Surrogate-model predictions

crystal; functional; remark; result
Ta5B6(111) [Cmmm] deposited on TiAlN2(001) [P4/mmm] [rock salt (100)]; ML-estimated r²SCAN+rVV10; -; work of interfacial separation 2.53 J/m²
Fd-3m HfW2(100) on I4/mmm Gd2BiO2(001); ML-estimated r²SCAN+rVV10; -; work of interfacial separation 3.61 J/m²
LaCuO2(01-12) [R-3m] deposited on ZnGa2Te4(100) [I-4]; ML-estimated r²SCAN+rVV10; -; work of interfacial separation 0.33 J/m²
Ti5Si3(0001) [P6_3/mcm] deposited on Cs2TeCl6(111) [Fm-3m]; ML-estimated r²SCAN+rVV10; this method failed a lab check: work of separation; work of interfacial separation 1.64 J/m²
Ta(110) [Im-3m] deposited on Si2N2O(010) [Cmc2_1]; ML-estimated r²SCAN+rVV10; this method failed a lab check: work of separation; work of interfacial separation 2.99 J/m²
LaZn5(11-21) [P6/mmm] deposited on LaMg(111) [Pm-3m]; ML-estimated r²SCAN+rVV10; -; work of interfacial separation 2.06 J/m²
Ni2In3(0001) [P-3m1] deposited on SrCaGe(100) [Pnma]; ML-estimated r²SCAN+rVV10; this method failed a lab check: work of separation; work of interfacial separation 1.47 J/m²
Fd-3m ZnGa2O4(100) on R-3m LiCoO2(10-14); ML-estimated r²SCAN+rVV10; -; work of interfacial separation 1.77 J/m²
PtS(101) [P4_2/mmc] deposited on TaON(100) [P2_1/c]; ML-estimated r²SCAN+rVV10; -; work of interfacial separation 0.8 J/m²
P-3m1 Ti2O(10-10) on Pm-3m CsAu(110); ML-estimated r²SCAN+rVV10; this method failed a lab check: work of separation; work of interfacial separation 1.61 J/m²
SiC(110) [F-43m] deposited on BN(100) [F-43m]; ML-estimated r²SCAN+rVV10; -; work of interfacial separation 2.46 J/m²
YNi2(110) [Fd-3m] deposited on Cs2SnCl6(110) [Fm-3m]; ML-estimated r²SCAN+rVV10; this method failed a lab check: work of separation; work of interfacial separation 1.55 J/m²
Pna21 MgSiN2(120) on Fd-3m ZnRh2O4(111); ML-estimated r²SCAN+rVV10; -; work of interfacial separation 2.89 J/m²
AgCuS(100) [Cmcm] deposited on InSe(0001) [P-6m2]; ML-estimated r²SCAN+rVV10; -; work of interfacial separation 0.24 J/m²
CoGa(110) [Pm-3m] deposited on ZnO(11-20) [P6_3mc]; ML-estimated r²SCAN+rVV10; this method failed a lab check: work of separation; work of interfacial separation 1.29 J/m²
Ti3SiC2(0001) [P6_3/mmc] deposited on Sr2Sn(001) [Pnma]; ML-estimated r²SCAN+rVV10; this method failed a lab check: work of separation; work of interfacial separation 1.75 J/m²
I4/m Ta4N5(001) on Cmcm InI(010); ML-estimated r²SCAN+rVV10; this method failed a lab check: work of separation; work of interfacial separation 0.89 J/m²
ScB2(11-20) [P6/mmm] deposited on Fe(110) [Im-3m]; ML-estimated r²SCAN+rVV10; -; work of interfacial separation 4.04 J/m²
C2/m TaSb2(20-1) on Fm-3m TiN(100); ML-estimated r²SCAN+rVV10; -; work of interfacial separation 1.23 J/m²
Co(0001) on CoSi2(111) (fluorite structure); ML-estimated r²SCAN+rVV10; this method has passed no lab check, and failed one on pairs that react; work of separation (WoS) 3.85 J/m²
Hf(10-10) [P6_3/mmc] deposited on PtGe2(101) [Pnnm]; ML-estimated r²SCAN+rVV10; -; work of interfacial separation 3.56 J/m²
ZnAl2S4(100) [Fd-3m] deposited on AgYTe2(001) [P-42_1m]; ML-estimated r²SCAN+rVV10; -; work of interfacial separation 1.02 J/m²
NdMg2(100) [Fd-3m] deposited on LaRh(001) [Cmcm]; ML-estimated r²SCAN+rVV10; -; work of interfacial separation 1.92 J/m²
Cu3Sn(021) [Pmmn] deposited on MoTe2(001) [P2_1/m]; ML-estimated r²SCAN+rVV10; -; work of interfacial separation 0.71 J/m²